Surrogate-model predictions

hexagonal Hf<sub>2</sub>S(0001)/tetragonal Gd<sub>2</sub>BiO<sub>2</sub>(101) | ML-r2SCAN+rVV10 | W<sub>sep</sub>: 3.01 J m-2
P4/nmm ZrSiS(001) on Fm-3m LaH2(111) | ML-r2SCAN+rVV10 | W<sub>sep</sub>: 1.42 J m-2
cubic FeCo(110)/cubic InP(110) | ML-r2SCAN+rVV10 (remark: this method failed a lab check: work of separation) | W<sub>sep</sub>: 2.6 J m-2
orthorhombic YGe(111)/cubic GaP(110) | ML-r2SCAN+rVV10 (remark: this method failed a lab check: work of separation) | W<sub>sep</sub>: 1.39 J m-2
Sr(111)–rock salt-structured TaN(110) interface | ML-r2SCAN+rVV10 (remark: this method has passed no lab check, and failed one on pairs that react) | W<sub>sep</sub>: 2.54 J m-2
W(110) (Im-3m)/cubic TiPtGe(100) | ML-r2SCAN+rVV10 (remark: this method failed a lab check: work of separation) | W<sub>sep</sub>: 3.92 J m-2
Pnma Pt2Ge3(100) on R-3m Bi2Se3(0001) | ML-r2SCAN+rVV10 (remark: this method failed a lab check: work of separation) | W<sub>sep</sub>: 0.82 J m-2
Fm-3m Co2MnSi(110) on Pm-3m VTc(100) | ML-r2SCAN+rVV10 | W<sub>sep</sub>: 4.79 J m-2
cubic NdMg<sub>2</sub>(110)/hexagonal TaB<sub>2</sub>(10-11) | ML-r2SCAN+rVV10 | W<sub>sep</sub>: 2.63 J m-2
monoclinic CoGe(001)/cubic AlAs(100) | ML-r2SCAN+rVV10 (remark: this method failed a lab check: work of separation) | W<sub>sep</sub>: 2.74 J m-2
P4/mmm CuAu(001) on P4/nmm PrOI(001) | ML-r2SCAN+rVV10 (remark: this method failed a lab check: work of separation) | W<sub>sep</sub>: 0.54 J m-2
trigonal HfTe<sub>2</sub>(0001)/trigonal BaZnO<sub>2</sub>(10-10) | ML-r2SCAN+rVV10 (remark: this method failed a lab check: work of separation) | W<sub>sep</sub>: 0.42 J m-2
cubic ScAl<sub>3</sub>(111)/hexagonal WN(0001) | ML-r2SCAN+rVV10 | W<sub>sep</sub>: 5.18 J m-2
Sn(100)–Mo<sub>2</sub>N(001) interface | ML-r2SCAN+rVV10 (remark: this method has passed no lab check, and failed one on pairs that react) | W<sub>sep</sub>: 2.12 J m-2
tetragonal HfO<sub>2</sub>(100)/cubic Y<sub>2</sub>Ti<sub>2</sub>O<sub>7</sub>(110) | ML-r2SCAN+rVV10 | W<sub>sep</sub>: 1.96 J m-2
hexagonal Be(10-10)/tetragonal SnO<sub>2</sub>(100) | ML-r2SCAN+rVV10 (remark: this method failed a lab check: work of separation) | W<sub>sep</sub>: 2.33 J m-2
cubic LiI(110)/rhombohedral RbDyO<sub>2</sub>(10-14) | ML-r2SCAN+rVV10 | W<sub>sep</sub>: 0.57 J m-2
Pm-3m ScPt(110) on Pm-3m TlBr(110) | ML-r2SCAN+rVV10 (remark: this method failed a lab check: work of separation) | W<sub>sep</sub>: 0.89 J m-2
cubic Al(111)/cubic NaBr(110) | ML-r2SCAN+rVV10 (remark: this method failed a lab check: work of separation) | W<sub>sep</sub>: 0.29 J m-2
TiSi<sub>2</sub>(010) (Cmcm)/rhombohedral PdCoO<sub>2</sub>(01-15) | ML-r2SCAN+rVV10 | W<sub>sep</sub>: 4.23 J m-2
cubic NbIr<sub>3</sub>(100)/cubic ScS(100) | ML-r2SCAN+rVV10 | W<sub>sep</sub>: 2.95 J m-2
cubic HfN(100)/tetragonal MgGeP<sub>2</sub>(001) | ML-r2SCAN+rVV10 (remark: this method failed a lab check: work of separation) | W<sub>sep</sub>: 1.72 J m-2
orthorhombic Pd<sub>3</sub>B(001)/tetragonal ZnGeAs<sub>2</sub>(100) | ML-r2SCAN+rVV10 (remark: this method failed a lab check: work of separation) | W<sub>sep</sub>: 1.95 J m-2
rhombohedral Sb<sub>2</sub>Te<sub>2</sub>Se(0001)/rhombohedral SbI<sub>3</sub>(01-12) | ML-r2SCAN+rVV10 | W<sub>sep</sub>: 0.2 J m-2